Estimates for ideal, clean interfaces

estimated r²SCAN+rVV10 predicts that Pmmn Cu3Al (100) on P63/mmc Ru (10-11) has an ideal work of separation (W_sep) of 4.22 J m-2.
estimated r²SCAN+rVV10 gives R-3m B6P(10-11) on Pnma YAlO3(001) an ideal work of separation (W_sep) of 2.41 J m-2.
estimated r²SCAN+rVV10 gives Cmcm CrB (021) on Fm-3m Al (100) an ideal work of separation (W_sep) of 4.55 J m-2.
estimated r²SCAN+rVV10 gives I-43m Pd16S7 (110) on I41/amd Mo2N (001) an ideal work of separation (W_sep) of 2.91 J m-2.
estimated r²SCAN+rVV10 predicts that Pm-3m HoHg(110) on Fm-3m HgPo(100) has an ideal work of separation (W_sep) of 1.8 J m-2.
estimated r²SCAN+rVV10 predicts that P6/mmm YSi2(10-10) on P4/nmm HfSiS(001) has an ideal work of separation (W_sep) of 0.43 J m-2.
estimated r²SCAN+rVV10 predicts that Fm-3m Yb (111) on I4/mcm TiSb2 (101) has an ideal work of separation (W_sep) of 1.84 J m-2.
estimated r²SCAN+rVV10 predicts that P4/mmm CoPt(101) on Pnma TaVO5(010) (remark: this method failed a lab check: work of separation) has an ideal work of separation (W_sep) of 0.87 J m-2.
estimated r²SCAN+rVV10 gives P63/mmc YCuO2 (11-20) on Pnnm RuAs2 (001) an ideal work of separation (W_sep) of 1.31 J m-2.
estimated r²SCAN+rVV10 predicts that Fm-3m Ag(100) on Pmmn Cu3Sn(100) has an ideal work of separation (W_sep) of 2.05 J m-2.
estimated r²SCAN+rVV10 predicts that Pm-3m ScAl3 (100) on P4/nmm ZrSiSe (001) has an ideal work of separation (W_sep) of 0.95 J m-2.
estimated r²SCAN+rVV10 predicts that P63/mmc Mg(10-10) on I222 Ag2BaSnSe4(010) (remark: this method failed a lab check: work of separation) has an ideal work of separation (W_sep) of 1.19 J m-2.
estimated r²SCAN+rVV10 predicts that I-4 Ni3P (100) on Pca21 PtGeSe (010) (remark: this method failed a lab check: work of separation) has an ideal work of separation (W_sep) of 1.93 J m-2.
estimated r²SCAN+rVV10 predicts that I4/mmm Ba2ZnN2(001) on R-3m LiRhO2(10-14) has an ideal work of separation (W_sep) of 1.38 J m-2.
estimated r²SCAN+rVV10 gives I4/mcm Fe2B (101) on P63/mcm Zr5Al3C (10-10) an ideal work of separation (W_sep) of 3.52 J m-2.
estimated r²SCAN+rVV10 predicts that P21/c TlAsS2 (001) on Pm-3m CsPbBr3 (100) has an ideal work of separation (W_sep) of 0.4 J m-2.